Compound  Symmetry  Case  Functional  Remark  Result
a-As₃₉P₁₅Sb₈Se₃₈  -  -  ML-r²SCAN with HSE06's shift  a learned potential made the glass; this method failed a lab check  estimated Tauc gap 1.1 eV
YBO₃/4H-SiC insulator-semiconductor interface  -  -  ML-r²SCAN with hybrid band edges  a learned potential made the glass; this method failed a lab check  electron barrier 1.3 eV
Nb₆BPt  Pm-3  -  ML-DFT (r2SCAN)  -  bulk modulus 212 GPa
Li2Ti2MnN4  Cmm2  at 300 K  ML-DFT (r2SCAN)  -  isotopically pure lattice thermal conductivity 15 W/(m K)
M-type HoTaO₄  -  Ta-site Ni (NiTa)  ML-hybrid DFT (HSE06)  further charges may be stable; 4f levels left out  transition level above valence band (+1/0) 0.8 eV
LiAgAt2  P-421m  Li and Ag on each other's sites, charge: 0  ML-DFT (r2SCAN)  -  energy to exchange two nearby atoms 0.1 eV
Ti₃₀Ga₄₂Cu₂₄P₄ metallic glass  -  -  ML-DFT (r2SCAN)  a learned potential made the glass  density 6.5 g/cm³
a-B₂₀As₁₄Se₄₅Te₂₁  -  -  ML-r²SCAN with HSE06's shift  a learned potential made the glass; this method failed a lab check  estimated Tauc gap 1.4 eV
amorphous Ni76Co14Si10 oxide  -  -  ML-r²SCAN+rVV10  a learned potential made the glass  Young's modulus 102 GPa
SmLu₃Zn₄As₄O₄  P4₁  -  ML-r²SCAN and HSE06  -  static dielectric constant 22
Si₂SeO₃  Cm  Se-on-O antisite defect (SeO)  ML-DD-RSH-CAM  further charges may be stable  transition level above valence band (+1/0) 1.6 eV
Sr2MnCu2N  Cmmm  (230) surface  ML-DFT (r2SCAN)  -  surface energy 0.8 J/m2
In₀.₄₃₇₅Ga₀.₅₆₂₅As₀.₉₃₇₅P₀.₀₆₂₅–In₀.₅₆₂₅Ga₀.₄₃₇₅As₀.₃₇₅Sb₀.₆₂₅ heterointerface, strained to GaSb (001)  -  -  ML-HSE06 with spin–orbit coupling  this method failed a lab check  hole barrier from the first layer into the second -0.3 eV
amorphous 52HfO₂·33ZrO₂·15TiO₂  -  -  ML-r²SCAN+rVV10  a learned potential made the glass  density 7.4 g/cm³
cubic SrO(100) on a rhombohedral AlF₃(0001) substrate  -  -  ML-r²SCAN+rVV10  this method failed a lab check  work of separation 0.5 J/m²
Pd₆Au(130) slab  Cmcm  -  ML-DFT (r2SCAN)  -  work function 5.1 eV